Machine-learning estimates, not calculations

surrogate HSE06 run on anatase (TiO2), nearest-neighbour configuration of the Mg-on-Ti substitution and P occupying one Ti site finished: complex binding energy with E_F at the host's own trapped hole's level = 0.28 eV
ML-predicted HSE06 run on β-Ga2O3, Cu_i defect adjacent to interstitial Cl finished: neutral-state association energy = 1.47 eV
surrogate HSE06 run on c-BN, complex of substitutional O on the N sublattice and a Sr_B substitution finished: binding energy (positive if they attract) (O_N(-1) + Sr_B(-1) → O_N–Sr_B(-2)) = 2.12 eV
ML-HSE06 run on rutile SnO2 (P42/mnm), extra Cr atom between lattice sites and the Co interstitial side by side finished: association energy for Co_i(+1) + Cr_i(+1) → Co_i–Cr_i(+2) = 0.11 eV
ML-predicted HSE06 run on wurtzite GaN (P63mc), Cd substituting for Ga next to a La atom occupying a Ga site finished: binding energy of the +1 complex = 0.25 eV
ML-estimated HSE06 run on zinc-blende ZnTe, Cr interstitial and Cu at a site normally held by Zn side by side finished: binding energy with the Fermi level at mid-gap = 0.36 eV
estimated HSE06 run on w-AlN, C on Al's site next to Zr on Al's site finished: neutral-state association energy = 2.31 eV
ML-estimated HSE06 run on sapphire (Al2O3), complex of a Br_O substitution and Zn replacing an Al atom finished: binding energy (positive if they attract) (Br_O(+1) + Zn_Al(+1) → Br_O–Zn_Al(+2)) = 0.94 eV
ML-HSE06 run on c-In2O3, Ni atom occupying an In site beside substitutional B on the In sublattice finished: binding energy (positive if they attract) (between neutral defects) = 0.31 eV
estimated HSE06 run on 3C-SiC, single H interstitial and one Sb atom in place of a host Si atom side by side finished: neutral-state association energy = 1.62 eV
estimated HSE06 run on hafnon, HfSiO4, Nb substituting for Si paired with a Fe atom at an interstitial site finished: neutral-state association energy = 0.89 eV
estimated HSE06 run on monoclinic HfO2 (P21/c), nearest-neighbour configuration of the La_Hf substitutional defect and In on the Hf sublattice finished: binding energy associated with In_Hf(0) + La_Hf(0) → In_Hf–La_Hf(0) = 1.25 eV
ML-predicted HSE06 run on quartz-type GeO2, interstitial N and the F_O substitutional defect on neighbouring sites finished: equilibrium binding energy at mid-gap = 1.88 eV
estimated HSE06 run on zircon, ZrSiO4, Ag occupying one Zr site in the first coordination shell of Hf at a site normally held by Zr finished: binding energy (positive if they attract) (Ag_Zr(-3) + Hf_Zr(0) → Ag_Zr–Hf_Zr(-3)) = 0.1 eV
ML-estimated HSE06 run on C (Fd-3m), single Ga atom replacing C adjacent to the N_C substitutional defect finished: binding energy with pair and constituents neutral = 5.57 eV
ML-predicted HSE06 run on zinc-blende ZnS, nearest-neighbor pair of substitutional Na on the Zn sublattice and Ge replacing a Zn atom finished: binding energy (Fermi level at mid-gap) = 0.99 eV
ML-estimated HSE06 run on alpha-SnO, Zn substituting for Sn next to interstitial Co finished: energy gain upon Zn_Sn(0) + Co_i(+1) → Zn_Sn–Co_i(+1) = 0.98 eV
ML-estimated HSE06 run on hexagonal La2O3 (P-3m1), 1NN complex of the Hf-on-La substitution with the Mn_i defect finished: binding energy of the neutral pair = 1.27 eV
surrogate HSE06 run on monoclinic ZrO2 (P21/c), F on O's site next to W on Zr's site finished: binding energy (positive if they attract) (F_O(+1) + W_Zr(+1) → F_O–W_Zr(+2)) = -0.2 eV
ML-predicted HSE06 run on zinc-blende SiGe (F-43m), first-neighbour pair formed by an interstitial H atom and the O-on-Si substitution, an ordered alloy finished: charge-conserving binding energy for O_Si(0) + H_i(+1) → O_Si–H_i(+1) = 1.77 eV
ML-estimated HSE06 run on bulk 2H-WSe2, complex of La at a site normally held by W and an extra H atom between lattice sites at nearest-neighbour separation finished: binding energy with pair and constituents neutral = 1.69 eV
estimated HSE06 run on CuAu-type InGaAs2, first-neighbour pair formed by the S_As substitutional defect and the Li-on-Ga substitution, an ordered alloy finished: Fermi-level-dependent binding energy at the conduction band's bottom = 1.12 eV
surrogate HSE06 run on tetragonal SrTiO3, nearest-neighbor pair of a W_Ti substitution and a Ga_O substitution finished: binding energy (attraction positive) for Ga_O(+5) + W_Ti(+2) → Ga_O–W_Ti(+7) = -0.25 eV
ML-HSE06 run on Hf0.5Zr0.5O2 in hafnia's polar orthorhombic form, with Hf and Zr in alternate (001) planes, La atom occupying a Hf site beside Ga substituting for Zr finished: neutral complex dissociation energy = 1.17 eV